{"formula": "amorphous Si67K28Zr5 oxide", "xc": "ML-r2SCAN+rVV10", "remark": "a learned potential made the glass", "formation energy E_f [eV per atom]": -2.91}